Properties predicted by machine learning for possibly hypothetical materials:

an ML model of a learned potential predicts that amorphous As14S50Se36 has a density of 3.09 g cm⁻³.

ML-r²SCAN gives WAg on a-SiO2 (remark: a learned potential made the glass; this method failed a lab check) an effective gate work function φm,eff of 3.90 eV.

an ML model of a dielectric-dependent hybrid+SOC predicts that PbSnO3/Sr0.5Pb0.5Hf0.75Ti0.25O3 on SrSnO3(001) (remark: this method failed a lab check) has a hole barrier from the first layer into the second layer of -0.25 eV.

ML-r2SCAN and r2SCAN+rVV10 predicts that K2Th2Se5 (Cmcm) has an ε∞ of 5.49.